# Properties predicted by machine learning for real and hypothetical materials

We ran ML-r²SCAN+rVV10 on 32.8Al₂O₃-38TiO₂-13.1Ta₂O₅-16.1HfO₂ glass (mol%) (remark: a learned potential made the glass) and found that its formation energy relative to the pure elements is -3.3 eV/atom. When glassy Hf₅₇Ni₂₁Nb₁₁Mo₁₁ is calculated with ML-r2SCAN meta-GGA (remark: a learned potential made the glass), the formation energy relative to the pure elements is -0.1 eV/atom. When 77La₂O₃-12.4HfO₂-10.6ZrO₂ glass (mol%) is calculated with ML-r²SCAN+rVV10 (remark: a learned potential made the glass), the formation energy relative to the pure elements is -3.7 eV/atom. We ran ML-r²SCAN+rVV10 on 77HfO₂-23SrO glass (mol%) (remark: a learned potential made the glass) and found that its formation energy relative to the pure elements is -3.7 eV/atom. We ran ML-r²SCAN+rVV10 on amorphous Si50Al42Y8 oxynitride with 44% N (remark: a learned potential made the glass) and found that its formation energy relative to the pure elements is -2.3 eV/atom. We ran ML-r2SCAN meta-GGA on glassy Ni₅₆B₃₅Zr₉ (remark: a learned potential made the glass) and found that its formation energy relative to the pure elements is -0.3 eV/atom. We ran ML-r²SCAN+rVV10 on Si₀.₉₆B₀.₀₄O₁.₃₄₄N₀.₄₂₄ glass (remark: a learned potential made the glass) and found that its formation energy relative to the pure elements is -2.4 eV/atom. We ran ML-r²SCAN+rVV10 on 50.5SrO-39.6SiO₂-9.9Al₂O₃ glass (mol%) (remark: a learned potential made the glass) and found that its formation energy relative to the pure elements is -3.2 eV/atom. We ran ML-r²SCAN+rVV10 on amorphous Sb21B18Se32Al29 (remark: a learned potential made the glass) and found that its formation energy relative to the pure elements is -0.4 eV/atom. We ran ML-r²SCAN+rVV10 on amorphous Hf83Ca17 oxide (remark: a learned potential made the glass) and found that its formation energy relative to the pure elements is -3.7 eV/atom. When amorphous P38Ge11Se51 is calculated with ML-r²SCAN+rVV10 (remark: a learned potential made the glass), the formation energy relative to the pure elements is 0.0 eV/atom. When glassy Sb₃In₉₇ is calculated with ML-r²SCAN+rVV10 (remark: a learned potential made the glass), the formation energy relative to the pure elements is 0.0 eV/atom. We ran ML-r2SCAN meta-GGA on glassy Co₈₂B₁₅Si₃ (remark: a learned potential made the glass) and found that its formation energy relative to the pure elements is 0.0 eV/atom. When amorphous Co49P33Ta18 is calculated with ML-r2SCAN meta-GGA (remark: a learned potential made the glass), the formation energy relative to the pure elements is -0.4 eV/atom. When glassy W₃₇Y₂₇Ti₁₄Al₂₂ is calculated with ML-r2SCAN meta-GGA (remark: a learned potential made the glass), the formation energy relative to the pure elements is 0.1 eV/atom. We ran ML-r2SCAN meta-GGA on amorphous Fe76B20Ta4 (remark: a learned potential made the glass) and found that its formation energy relative to the pure elements is 0.0 eV/atom.